# Approximate values from a learned model (not simulated directly)

ML-HSE06+SOC run on GaAs/In0.25Al0.6875Ga0.0625As on InAs0.25P0.75(001) (remark: this method failed a lab check) finished: conduction-band offset (In₀.₂₅Al₀.₆₈₇₅Ga₀.₀₆₂₅As minus GaAs) = 0.58 eV
ML-r2SCAN run on Ba2Pt6GaGe (R-3m) finished: bulk modulus B = 113 GPa
ML-HSE06 run on UZnCuO₄ (R3, No. 146) finished: ΔHf = -2.19 eV atom⁻¹
ML-r2SCAN+rVV10 run on Ca(001) on TiC(001) (rock salt structure) (remark: this method failed a lab check) finished: interface separation energy = 1.48 J/m²